Machine-learning estimates, not calculations

crystal & space group & case & functional & result \\
\hline
zinc-blende CdTe & - & nearest-neighbor pair of a Ni atom at an interstitial site and Mg at a Cd site & ML-HSE06 & binding energy associated with Mg_Cd(0) + Ni_i(+2) → Mg_Cd–Ni_i(+2) 0.06 eV \\
α-quartz SiO2 & - & complex of nitrogen in place of one oxygen atom and a Na_Si substitution & ML-HSE06 & complex binding energy, N_O(-1) + Na_Si(-3) → N_O–Na_Si(-4) -2.38 eV \\
CaF2 & Fm-3m & Mn at a site normally held by Ca and a single Y atom replacing Ca on neighbouring sites & ML-predicted HSE06 & energy lowering upon pairing, Mn_Ca(0) + Y_Ca(+1) → Mn_Ca–Y_Ca(+1) 0.13 eV \\
alpha-Al2O3 & R-3c & nearest-neighbor pair of a H_i interstitial and substitutional tungsten on the aluminum sublattice & ML-HSE06 & binding energy associated with W_Al(0) + H_i(-1) → W_Al–H_i(-1) 1.5 eV \\
diamond cubic Si & - & Na_i interstitial paired with a Na atom at an interstitial site & surrogate HSE06 & binding energy of the pair in charge state 0 -0.03 eV \\
monoclinic HfO2 & - & first-neighbour pair formed by Li at an interstitial site and one Si atom in place of a host Hf atom & ML-estimated HSE06 & binding energy (positive if they attract) (Si_Hf(-1) + Li_i(+1) → Si_Hf–Li_i(0)) 1.08 eV \\
h-BN & - & 1NN complex of Zn at a site normally held by B with the Na interstitial & ML-predicted HSE06 & fixed-charge binding energy for Zn_B(-1) + Na_i(+1) → Zn_B–Na_i(0) 1.72 eV \\
monoclinic ZrO2 & - & first-neighbour pair formed by W on the Zr sublattice and the Cu interstitial & ML-predicted HSE06 & pair binding energy (W_Zr(+1) + Cu_i(+1) → W_Zr–Cu_i(+2)) 0.22 eV \\